Machine-learning estimates, not calculations

[estimated HSE06] zinc-blende ZnS, first-neighbour pair formed by interstitial Cl and substitutional Na on the Zn site: binding energy (attraction positive) for Na_Zn(-1) + Cl_i(0) → Na_Zn–Cl_i(-1) = 0.5 eV
[ML-estimated HSE06] wurtzite GaN (P63mc), H interstitial next to interstitial Co: pair binding energy at total charge +2 = -0.02 eV
[estimated HSE06] alpha-quartz GeO2 (P3121), Ni on the Ge sublattice directly beside one As atom in place of a host O atom: E_B (neutral) = 3.37 eV
[ML-HSE06] α-quartz SiO2, F interstitial next to Si at a site normally held by O: neutral binding energy = 3.76 eV
[ML-estimated HSE06] beta-Ga2O3 (C2/m), Sn_Ga-Ni_i complex: pair binding energy for a Fermi level at mid-gap = -0.92 eV
[surrogate HSE06] diamond cubic Si, nearest-neighbour configuration of Zn on the Si sublattice and a single Mn interstitial: binding energy in the neutral charge state = 2.65 eV
[ML-HSE06] 4H-SiC, complex of the Hf-on-Si substitution and substitutional Ga on the Si site at nearest-neighbour separation: pair binding energy (Ga_Si(0) + Hf_Si(0) → Ga_Si–Hf_Si(0)) = 0.05 eV
[ML-predicted HSE06] rhombohedral LaAlO3, Y on Al's site next to a vacancy of La: complex binding energy, Y_Al(0) + v_La(-3) → Y_Al–v_La(-3) = 0.35 eV
[surrogate HSE06] monoclinic ZrO2 (P21/c), Ca_Zr-Cr_i pair (remark: shallow levels aren't counted): 0/-1 thermodynamic level (from VBM) = 3.22 eV
[surrogate HSE06] wurtzite AlN, nearest-neighbor pair of a Fe_i interstitial and Nb in place of one Al atom: neutral-state association energy = 0.94 eV
[ML-estimated DFT-HSE06] alpha-Al2O3, pair made of a Cu interstitial defect and a vanadium interstitial defect: binding energy (positive if they attract) (Cu_i(+1) + vanadium_i(-1) → Cu_i–vanadium_i(0)) = 1.86 eV
[ML-predicted r2SCAN] HfO2 (P21/c), interstitial Cd diffusion, monoclinic, charge 0: kinetic barrier to long-range diffusion = 2.17 eV